At the ML-r2SCAN+rVV10 level, FrNa2VSe4 (I-42m) shows a hole mass of 1.77 m_e.
At the ML-r2SCAN+rVV10 level, La2CuAsSe5 (#62) shows a static dielectric constant of 30.4.
At the ML-r²SCAN level, ScMgCBr (#187) shows an electron effective mass of 0.57 m_e.
According to ML-r2SCAN+rVV10, Rb4NaYTeCl12 (#15) has an electron effective mass of 3.1 m_e.
According to ML-r²SCAN, a neutral missing cobalt atom in Ni2CoIn (#123) (Co-rich chemical potentials) has a formation energy of 0.82 eV.
According to ML-r2SCAN+rVV10 with HSE06 band edges, P63/mmc MoS2(0001) on P-3m1 La2O3(0001), fit 2 has a valence offset (film less substrate) of 0.75 eV.
According to ML-r2SCAN+rVV10, Cs3TeS2 (#2) has a shear modulus of 5.1 GPa.
According to ML-r2SCAN+rVV10 with HSE06 band edges, cubic PbTiO3(100) on YSF(10-10), coincidence cell 2 has a valence offset (film less substrate) of 0.38 eV.
At the ML-r²SCAN level, CrO3 (#160) shows a hole mass of 4.9 m_e.
At the ML-HSE06 + spin-orbit coupling level, the In0.25Al0.75As0.5625P0.4375/In0.25Al0.75As0.3125Sb0.6875 heterojunction, coherently strained to (001)-oriented InP (remark: this method failed a lab check) shows an electron barrier from the first layer into the second of 0.34 eV.
At the ML-r²SCAN level, Ca2Cu2O5 (#33) shows an electron effective mass of 3.3 m_e.
According to ML-r2SCAN+rVV10, Sr2TeO5 (#154) has a formation energy of -2.38 eV/atom.
According to ML-r2SCAN+rVV10 with HSE06 band edges, LaTe(100)/Sb2Se3(100) (remark: this method failed a lab check) has an electron barrier of 0.10 eV.
According to ML-r²SCAN, a neutral Mn vacancy in Mn5Ag3 (P63/mcm) (Mn-rich) has a formation energy of 0.94 eV.
At the ML-r²SCAN level, NiPtIn4 (#123) shows a resistivity at 300 K of 6.1 μΩ cm.
At the ML-r²SCAN level, the (110) surface of Cu2CdSiO4 (Pmn21) (from the bulk band edges) shows an ionization potential of 4.55 eV.